Estimated by a model fitted to DFT

Ag2ZnSiO4(010) [Pc] with a Co2Si(100) [Pnma] overlayer by surrogate r2SCAN+rVV10 (remark: this method failed a lab check: work of separation) => work of separation 2.22 J/m^2
FeAs2(010) [Pnnm] with a W2C(010) [Pbcn] overlayer by surrogate r2SCAN+rVV10 (remark: this method failed a lab check: work of separation) => work of separation 2.98 J/m^2
Tb(10-10) [P6_3/mmc] with a Sr(10-10) [P6_3/mmc] overlayer by surrogate r2SCAN+rVV10 => work of separation 1.12 J/m^2
TaS3(10-1) [P2_1/m] with an Ag(111) [Fm-3m] overlayer by surrogate r2SCAN+rVV10 => work of separation 0.66 J/m^2
I4/m Ti5Se4(100) on P4/mcc NbTe4(110) by surrogate r2SCAN+rVV10 => work of separation 1.08 J/m^2
Fm-3m Cu(111) on Fm-3m Pt(110) by surrogate r2SCAN+rVV10 => work of separation 3.91 J/m^2
NiSi2(111) [Fm-3m] with a NbTe2(20-1) [C2/m] overlayer by surrogate r2SCAN+rVV10 => work of separation 0.81 J/m^2
YSi2(10-11) [P6/mmm] with a HoTl(110) [Pm-3m] overlayer by surrogate r2SCAN+rVV10 => work of separation 1.8 J/m^2